A fitted model's guesses for known or invented materials (not simulated directly).

Within ML-r2SCAN, a dilute Zn solute in Ag in P63/mmc is found to have a heat of solution from its element of -0.05 eV.
The (10-13) surface of SnNbS2 in P63/mmc was studied in ML-RPBE, where its adsorption energy of OH by RPBE equals -0.75 eV.
V6RhAl in Pm-3 was studied in ML-r2SCAN, where its plasma frequency equals 2.88 eV.
Cd4PdSn3O12 in P-1 was studied in ML-r2SCAN, where its mean electron mass equals 0.75 m_e.
Within ML-HSE06 + spin-orbit coupling, In0.0625Al0.9375As0.6875P0.3125/AlAs, pseudomorphic on Al0.3125Ga0.6875As(001) (remark: this method failed a lab check) is found to have a hole barrier from the first layer into the second of -0.07 eV.
a TiIr3/InGaAs2(001) stack was studied in ML-r²SCAN with HSE06 band edges (remark: this method failed a lab check), where its electron barrier equals 0.00 eV.
Within ML-r²SCAN+U, Ni2Nb2O7 in C2/m is found to have an estimated band gap of 3.20 eV.
Ba0.5Ca0.5SnO3/BaZr0.75Ge0.25O3 on PbSnO3(001) was studied in an ML model of a dielectric-dependent hybrid + spin-orbit coupling (remark: this method failed a lab check), where its hole barrier from the first layer into the second equals -0.34 eV.
Within ML-r2SCAN, a neutral missing Au atom in CaAu2O2 in I41/amd (Au-rich limit) is found to have a defect formation energy of 0.63 eV.
cubic LiZn(111) deposited on cubic In2O3(100) was studied in ML-r²SCAN+rVV10 (remark: this method failed a lab check), where its work of separation equals 2.60 J/m².
Within ML-GW (G0W0 from r²SCAN), CsNaTe in P4/nmm is found to have an estimated band gap of 3.85 eV.
Within ML-HSE06 on a learned potential's paths, Ba vacancy diffusion in Ba2V6O13 in C2/m (ion charge: 2, path: the easiest) is found to have a migration barrier of 2.04 eV.
K3AlGa2As5F19 in R3m was studied in ML-r²SCAN+rVV10, where its bulk modulus equals 22.0 GPa.
FeCuRh2O5 in P4/ncc was studied in ML-PBEsol+U, where its static permittivity equals 17.7.
Within ML-r2SCAN, the Y4NbN4(31-2) surface in C2/m is found to have a work function of 2.45 eV.
Within ML-r²SCAN+rVV10 with HSE06 band edges, the As self-interstitial in Ba3Al2As4 in C2/c (under the most favorable growth conditions for the defect) (remark: further charges may be stable) is found to have a formation energy with Fermi level in mid gap of 0.89 eV.